Predictions of a model fitted to DFT for materials that may not exist (not calculations)

Within ML-r2SCAN, the CaAl2ZrN4(111) surface (space group #10) is found to have a surface energy per unit area of 1.06 J m⁻².
a-Al2O3 with a crystalline RhRe overlayer, with 4.5 interfacial O atoms per nm² was studied in ML-r2SCAN (remark: a learned potential made the glass), where its rigid work of separation equals 1.64 J m⁻².
MnPt2Cu (space group Fm-3m) was studied in ML-r2SCAN, where its formation enthalpy equals -0.44 eV atom⁻¹.
Within ML-r²SCAN+rVV10, amorphous As6Te39Se55 (remark: a learned potential made the glass) is found to have an energy of formation ΔEf of 0.09 eV atom⁻¹.
Within ML-r2SCAN, the SrMgZn(0001) surface (space group #189) is found to have a DFT-r2SCAN adsorption energy of atomic sulfur of -3.04 eV.
RbAsS6 (space group #11) was studied in ML-r2SCAN, where its electronic contribution to the dielectric constant from r2SCAN equals 4.36.
amorphous 73HfO2·21MgO·6SiO2 was studied in ML-r²SCAN with HSE06's shift (remark: a learned potential made the glass; this method failed a lab check), where its estimated Tauc gap energy ET equals 5.61 eV.
Within ML-r²SCAN with hybrid band edges, a-Zr0.8Be0.2O1.8 deposited on 4H-SiC (remark: a learned potential made the glass; this method failed a lab check) is found to have a conduction-edge offset (barrier for electrons) of 0.45 eV.
Within ML-HSE06, SrLa2IrO6 (space group #14) is found to have an estimated band gap of 1.63 eV.
Rb2YAl2BTe6 (space group #15) was studied in ML-r²SCAN+rVV10, where its formation enthalpy equals -0.91 eV atom⁻¹.
elpasolite Rb2NaErF6 was studied in ML-r2SCAN, where its ε∞ equals 2.04.
Within ML-HSE06+D3, LaNb3O9 (space group #11) is found to have an estimated band gap of 4.10 eV.
Pb2UO4Cl (space group #12) was studied in ML-r²SCAN+rVV10, where its electron effective mass equals 7.1 m_e.
Pnma Nb2C(201)/Pnnm InS(010) was studied in ML-r²SCAN+rVV10 (remark: this method failed a lab check), where its work of separation per unit area equals 2.72 J m⁻².
Within ML-HSE06, a cobalt-for-magnesium substitution in Mg3Se2O (space group #9) (remark: further charges may be stable) is found to have a (+1/0) CTL above the VBM of 0.57 eV.
Within ML-r²SCAN+rVV10, amorphous 50.8ZnO·41.1SiO2·8.1Ga2O3 (remark: a learned potential made the glass) is found to have a tensile modulus of 80 GPa.
a-SiO2 with a Ca3Pb overlayer was studied in ML-r2SCAN (remark: a learned potential made the glass), where its rigid work of separation equals 2.62 J m⁻².
the Ba2SnO4(012) surface (space group #14) (from the bulk band edges) was studied in ML-r²SCAN+rVV10, where its ionisation energy equals 5.47 eV.
Hf2Te4PdAu3 (space group #63) was studied in ML-r2SCAN (remark: without LO-TO splitting), where its highest optical phonon frequency at Γ equals 178 cm^-1.
Within ML-r²SCAN+rVV10, P63mc BeO(11-20)/P4/nmm CaHI(001) (remark: this method failed a lab check) is found to have a work of separation per unit area of 0.22 J m⁻².
β-AlIn0.25Ga0.75O3/β-Ga2O3 on β-Al0.5Ga1.5O3(−201) was studied in an ML model of a dielectric-dependent hybrid+SOC (remark: this method failed a lab check), where its barrier height for holes going from β-AlIn0.25Ga0.75O3 to β-Ga2O3 equals -0.02 eV.
crystalline Mo3YN4 on amorphous Al2O3 was studied in ML-r2SCAN (remark: a learned potential made the glass), where its rigid work of separation equals 1.76 J m⁻².
Within an ML model of a dielectric-dependent hybrid+SOC, the Sr0.5Pb0.5Zr0.75Hf0.25O3–Ag0.5K0.5TaO3 heterointerface, strained to Sr0.5Ca0.5HfO3 (001) (remark: this method failed a lab check) is found to have a barrier height for holes going from Sr0.5Pb0.5Zr0.75Hf0.25O3 to K0.5Ag0.5TaO3 of 0.70 eV.
Fm-3m NiSi2(111)/Fm-3m SrO(100) was studied in ML-r²SCAN+rVV10 (remark: this method failed a lab check), where its work of separation per unit area equals 1.14 J m⁻².